Estimates, from a fitted model

compound | ML-estimated formation enthalpy [eV/atom]
Li$_2$Mn$_2$O$_3$ -2.12
Re$_{0.1}$W$_{0.9}$Te$_3$ -0.01
KMoO$_3$ -2.12
PbHf$_2$S$_2$N$_2$ -1.44
Ce$_2$MnO$_3$ -3.15
orthorhombic AgTeF$_5$ (No. 62) -1.86
Ge$_3$As$_4$ -0.07
Co$_2$TiMg -0.24
InCuRuF$_9$ -2.12
MnCrO$_3$ -2.21
CsCeF$_4$ -3.94
CeC -0.47
Ti$_7$P$_4$ -1.19
Hf$_{2.41}$Ni$_{10.59}$ -0.41
Cs$_2$CrS$_4$ -1.06
Ho2Hg3S4O14 -1.80
KPrTi2O6 -3.33
AgCdI$_3$ -0.55
tetragonal Cu$_3$SnS$_4$ -0.42
Pt$_2$Si$_6$ -0.19
BaScF6 -3.91
BaIn -0.51
MgH8Br2O4 -1.25
TiSn3 -0.27